Estimates from a network trained on simulations (not calculations).

With ML-r2SCAN+rVV10, we obtain for bilayer CrOBr (remark: this method failed a lab check) a work of separation of 0.251 J/m2.

Calculations on bilayer BiSb2Te4 with ML-r2SCAN+rVV10 (remark: this method failed a lab check) yield a work of separation of 0.346 J/m2.

Calculations on bilayer ThTe2 with ML-r2SCAN+rVV10 (remark: this method failed a lab check) yield a work of separation of 0.255 J/m2.

Calculations on bilayer Hf2CuS4 with ML-r2SCAN+rVV10 (remark: this method failed a lab check) yield a work of separation of 0.354 J/m2.

With ML-r2SCAN+rVV10, we obtain for bilayer InBr (remark: this method failed a lab check) a work of separation of 0.326 J/m2.

Calculations on bilayer SrCl2 with ML-r2SCAN+rVV10 (remark: this method failed a lab check) yield a work of separation of 0.266 J/m2.

Calculations on bilayer TaSe2Br2 with ML-r2SCAN+rVV10 (remark: this method failed a lab check) yield a work of separation of 0.231 J/m2.

With ML-r2SCAN+rVV10, we obtain for bilayer TaRhTe3 (remark: this method failed a lab check) a work of separation of 0.355 J/m2.

With ML-r2SCAN+rVV10, we obtain for bilayer WO (remark: this method failed a lab check) a work of separation of 0.469 J/m2.

Calculations on bilayer MnSb2F12 with ML-r2SCAN+rVV10 (remark: this method failed a lab check) yield a work of separation of 0.279 J/m2.

With ML-r2SCAN+rVV10, we obtain for bilayer ZnI2O4 (remark: this method failed a lab check) a work of separation of 0.595 J/m2.

With ML-r2SCAN+rVV10, we obtain for bilayer Mg3Sn2O5(OH)4 (remark: this method failed a lab check) a work of separation of 0.480 J/m2.

With ML-r2SCAN+rVV10, we obtain for bilayer NiPS3 (remark: this method failed a lab check) a work of separation of 0.276 J/m2.

Calculations on bilayer TaRuTe4 with ML-r2SCAN+rVV10 (remark: this method failed a lab check) yield a work of separation of 0.365 J/m2.

Calculations on bilayer GeH with ML-r2SCAN+rVV10 (remark: this method failed a lab check) yield a work of separation of 0.219 J/m2.

Calculations on bilayer NdCI with ML-r2SCAN+rVV10 (remark: this method failed a lab check) yield a work of separation of 0.237 J/m2.